Approximate values from a learned model (not simulated directly).

When Sc4NbCo7B4Rh4 (space group P2/m) is calculated with ML-r²SCAN, the bulk modulus is 200 GPa.

When the (130) face of Ba3ZnGa intermetallic (space group Cmcm) is calculated with an ML model of the study of adsorption in HSE06 (starting from r2SCAN's structures), the adsorption energy of OH by HSE06 is -1.8 eV.

We ran ML-r2SCAN+rVV10 on Be2AgBTe4 (space group I-42m) and found that its mean lattice thermal conductivity with one isotope of each element at 300 K by the Boltzmann equation in r2SCAN is 8 W/(m K).

When the (31-3) face of Tl2Pb3S4 (thallium lead sulfide) (space group C2/m) is calculated with ML-r2SCAN+rVV10, the ionization potential is 4.4 eV.

We ran ML-HSE on the LuSeF(001) surface (space group P4/nmm) (from the bulk band edges) and found that its ionization potential is 6.9 eV.

When amorphous La44Ti39Si17 oxide is calculated with ML-HSE (remark: a learned potential made the glass), the predicted gap with tail states is 4.7 eV.

When an interstitial H atom (H(i)) in ScCa3PS3 (space group P4/mmm) is calculated with ML-HSE (remark: further charges may be stable), the transition level above valence band (+1/0) is 0.9 eV.

When melt-quenched amorphous Ni-H-Si (18 at.% H and 15 at.% Si, balance Ni, mass density 2.812 g cm⁻³) is calculated with ML-r2SCAN+rVV10 (remark: a learned potential made the glass), the Young's modulus is 210 GPa.

We ran ML-r2SCAN with HSE06 band edges on O vacancy in Ca2CdO3 (space group Cmc21) (remark: further charges may be stable) and found that its transition level above valence band (+1/0) is 2.3 eV.

When Mg4Al2Te7 (magnesium aluminum telluride) (space group C2) (temperature: 300) is calculated with ML-r²SCAN, the mean lattice thermal conductivity with one isotope of each element at 300 K by the Boltzmann equation in r2SCAN is 4 W/(m K).

We ran ML-r²SCAN on ScY2CSb (space group P4/mmm) and found that its bulk modulus is 91 GPa.

When GdIrGa intermetallic (space group Pnma) is calculated with ML-r²SCAN, the shear modulus is 35 GPa.